Surrogate-model predictions

surrogate r2SCAN gives the Cd interstitial in charge state +2 in ZrO2 (space group P21/c) (monoclinic) a migration barrier of 2.16 eV. estimated HSE06 gives the nearest-neighbour pair of F at an interstitial site and substitutional La on the Hf site in monoclinic HfO2 (space group P21/c) a binding energy of the pair in charge state +1 of 1.68 eV. estimated HSE06 predicts that Zn substituting for Si adjacent to Mg substituting for Si in 4H-SiC (space group P63mc) has a binding energy at E_F = the valence band's top of 0.11 eV.